Output of a DFT surrogate.

Ca₃AgSn₂ in P4/mmm
functional: ML-r²SCAN
cohesive energy with SOC: 3.11 eV atom⁻¹

Y₂GeAs in Cmcm
functional: ML-r²SCAN+rVV10
cohesive energy with SOC: 5.30 eV atom⁻¹